Estimates, from a fitted model

# ML-estimated CTE [10⁻⁶/K]; ML-estimated atomic volume [Å³]; ML-estimated elastic modulus [gigapascals]
Fe0.48Mn0.52 = 13 12.01 206
Ga₃LaFe₄O₁₀ = 9 11.32 161
O₇Ru₂Ce₂ = 8 12.45 191
Na₀.₉₉Fe₀.₆₄Ni₀.₃₆O₂ = 11 10.53 155
FeBF₂ = 14 11.62 80
TaCoO₄ = 5.2 10.87 257
Y₀.₀₁Mg₂.₉₉Bi₀.₂Sb₁.₈ = 22 26.4 39.5
Fm-3m Co₀.₃₄Cd₀.₆₆O = 13 11.79 134
GaRbO₂ = 14 16.41 85
Ni₃Li₁₉Cl₂₅ = 33 17.77 41.9
HI₀.₉₄Br₀.₀₆ = 36 28.6 9.7
Rb3N = 40 44.1 8.9
P0.94As0.06 = 10 20.4 49.7
Tm₂Tl₆Si₃W₅ = 11 19.73 131
GeO = 16 15.04 74
Cd₄Mg₃OF₁₂ = 15 12.23 95
Ca₂Rb₂C₃O₉ = 20 14.27 60